{"compound": "1L-arsenene on a Ni(100) electrode", "method": "ML-r2SCAN+rVV10 with HSE06 band edges", "remark": "this method failed a lab check", "n-SBH [eV]": 0.92}
{"compound": "Zn0.75Cd0.25Se0.4375Te0.5625/MgS1−xSex (x = 0.75) heterojunction grown on GaAs(110)", "method": "ML-HSE06 + SOC", "remark": "this method failed a lab check", "VBM of Zn0.75Cd0.25Se0.4375Te0.5625 relative to MgS0.25Se0.75 [eV]": 1.78}
{"compound": "C17H21N", "space_group": "P-1, No. 2", "method": "ML-r2SCAN+rVV10", "mean κ_lat at 300 K with no phonon–isotope scattering (r2SCAN phonon BTE) [W/(m·K)]": 1.60}
{"compound": "Nb6SnGe3S3O17", "space_group": "C2/c", "method": "ML-r2SCAN", "formation enthalpy [eV/atom]": -2.19}
{"compound": "amorphous In35Zn28Sn24Ge13 oxide", "method": "ML-r2SCAN+rVV10", "remark": "a learned potential made the glass", "modulus of elasticity in tension [GPa]": 105}
{"compound": "GdHf4Fe5", "space_group": "P4/mmm", "method": "ML-r2SCAN", "predicted band gap E_g [eV]": 0.00}
{"compound": "Y4RhGa3", "space_group": "Pmm2, No. 25", "method": "ML-r2SCAN", "free-carrier plasma frequency [eV]": 2.85}
{"compound": "1L-antimonene on an AuAl2(111) electrode", "method": "ML-r2SCAN+rVV10 with HSE06 band edges", "remark": "this method failed a lab check", "n-SBH [eV]": 0.73}
{"compound": "VPt deposited on 3C-SiC(110)", "method": "ML-r2SCAN with HSE06 band edges", "remark": "this method failed a lab check", "n-SBH [eV]": 0.66}
{"compound": "Y4In9Te6Br", "space_group": "Cmmm, No. 65", "method": "ML-r2SCAN+rVV10", "free-carrier plasma frequency [eV]": 2.73}
{"compound": "K2Zr3O6(O2)", "space_group": "C2/m, No. 12", "method": "ML-HSE06", "predicted band gap E_g [eV]": 3.98}
{"compound": "K2Hg3Si2S8(10-1) surface", "space_group": "C2, No. 5", "system": "from the bulk band edges", "method": "ML-r2SCAN+rVV10", "IP [eV]": 5.73}